ML estimates for known or invented materials (not calculations).

At the ML-r2SCAN+rVV10 level, bilayer NaLuI4O12 (remark: this method failed a lab check) shows a W_sep of 0.707 J/m².
According to ML-r2SCAN+rVV10, 2L-Th2HfSe6 (remark: this method failed a lab check) has a W_sep of 0.302 J/m².
According to ML-r2SCAN+rVV10, two-layer TlCl (bulk space group 194) (remark: this method failed a lab check) has a W_sep of 0.319 J/m².
According to ML-r2SCAN+rVV10, bilayer HfTiSe4 (remark: this method failed a lab check) has a W_sep of 0.306 J/m².
According to ML-r2SCAN+rVV10, 2L-Mg2Al2Te5 (remark: this method failed a lab check) has a W_sep of 0.227 J/m².
At the ML-r2SCAN+rVV10 level, 2L-B2Ge4O11 (remark: this method failed a lab check) shows a W_sep of 0.348 J/m².
At the ML-r2SCAN+rVV10 level, 2L-BiCuP2S6 (remark: this method failed a lab check) shows a W_sep of 0.262 J/m².
At the ML-r2SCAN+rVV10 level, bilayer ZrRuTe4 (remark: this method failed a lab check) shows a W_sep of 0.362 J/m².
At the ML-r2SCAN+rVV10 level, bilayer Nb2Te3 (remark: this method failed a lab check) shows a W_sep of 0.369 J/m².
According to ML-r2SCAN+rVV10, 2L-LaGeI (remark: this method failed a lab check) has a W_sep of 0.230 J/m².
At the ML-r2SCAN+rVV10 level, bilayer VBr2 (remark: this method failed a lab check) shows a W_sep of 0.205 J/m².
According to ML-r2SCAN+rVV10, 2L-TcO3F (remark: this method failed a lab check) has a W_sep of 0.277 J/m².
According to ML-r2SCAN+rVV10, 2L-NbOCl2 (remark: this method failed a lab check) has a W_sep of 0.218 J/m².
At the ML-r2SCAN+rVV10 level, bilayer GeMg2S2O6F6 (remark: this method failed a lab check) shows a W_sep of 0.285 J/m².
At the ML-r2SCAN+rVV10 level, 2L-AgNP3Cl (remark: this method failed a lab check) shows a W_sep of 0.310 J/m².
According to ML-r2SCAN+rVV10, 2L-Ta2Te3 (remark: this method failed a lab check) has a W_sep of 0.352 J/m².
According to ML-r2SCAN+rVV10, 2L-Er2GaBr2 (remark: this method failed a lab check) has a W_sep of 0.241 J/m².
According to ML-r2SCAN+rVV10, 2L-SnSb2F12 (remark: this method failed a lab check) has a W_sep of 0.317 J/m².
At the ML-r2SCAN+rVV10 level, bilayer AlSeCl (remark: this method failed a lab check) shows a W_sep of 0.180 J/m².
According to ML-r2SCAN+rVV10, 2L-HfSeS4 (remark: this method failed a lab check) has a W_sep of 0.264 J/m².
According to ML-r2SCAN+rVV10, 2L-Nb3TeCl7 (remark: this method failed a lab check) has a W_sep of 0.235 J/m².
At the ML-r2SCAN+rVV10 level, 2L-Nb2SiNi4 (remark: this method failed a lab check) shows a W_sep of 0.382 J/m².
At the ML-r2SCAN+rVV10 level, 2L-In2S5 (remark: this method failed a lab check) shows a W_sep of 0.380 J/m².
At the ML-r2SCAN+rVV10 level, 2L-LuHBr2 (remark: this method failed a lab check) shows a W_sep of 0.217 J/m².
According to ML-r2SCAN+rVV10, 2L-LuBiTe3 (remark: this method failed a lab check) has a W_sep of 0.283 J/m².
At the ML-r2SCAN+rVV10 level, 2L-SbVO4 (remark: this method failed a lab check) shows a W_sep of 0.485 J/m².
At the ML-r2SCAN+rVV10 level, 2L-SrCNSCl(H2O) (remark: this method failed a lab check) shows a W_sep of 0.559 J/m².
According to ML-r2SCAN+rVV10, 2L-Ir2LuTe2 (remark: this method failed a lab check) has a W_sep of 0.447 J/m².
According to ML-r2SCAN+rVV10, 2L-SiAs2Te6 (remark: this method failed a lab check) has a W_sep of 0.339 J/m².
At the ML-r2SCAN+rVV10 level, bilayer SeGa2S6 (remark: this method failed a lab check) shows a W_sep of 0.274 J/m².
At the ML-r2SCAN+rVV10 level, bilayer PtI4 (remark: this method failed a lab check) shows a W_sep of 0.267 J/m².